Estimates, from a fitted model

Columns: ML-estimated melting temperature T_m [kelvin]; ML-estimated volume per atom [Å³ per atom]; ML-estimated enthalpy of formation [eV/atom]; ML-estimated Young's modulus [GPa]; ML-estimated Debye temperature θ_D [kelvins]
intermetallic Cs₃Na: 314, 94.6, 0.00, 2.35, 49
Se₀.₀₅Ti₀.₉₅Rh₃: 2029, 13.99, -0.61, 337, 450
Li2FeCl4: 755, 19.70, -1.7, 34.7, 290
OBa₃: 1004, 52.6, -1.4, 10.8, 99
Ag₉SbSe₂S₄: 978, 21.1, -0.18, 33.3, 150
tetragonal dysprosium copper oxide (Dy₂CuO₄) (#139): 2033, 12.35, -3.0, 185, 380
V₁.₁Se₀.₃₁Te₁.₆₉: 1242, 23.5, -0.48, 44.1, 180
potassium nickel bismuth arsenide (KNi₃BiAs₂): 1049, 20.1, -0.31, 59, 200
intermetallic Zr₂Mn: 1458, 19.34, -0.13, 76, 260
OMg2: 1699, 12.89, -1.9, 122, 620
NaHgBr3: 521, 30.7, -1.1, 16.8, 120
MgZr2: 1448, 23.1, -0.05, 95, 320
ErTeI: 1542, 37.1, -1.5, 33.2, 150
cerium neodymium oxide (Ce₀.₈₈Nd₀.₁₂O₁.₈₅): 2661, 13.73, -3.8, 208, 440
tetragonal intermetallic Y₂Cu (#139): 1087, 25.3, -0.18, 50.1, 230
Er26Al9Ru8: 1311, 23.4, -0.48, 93, 220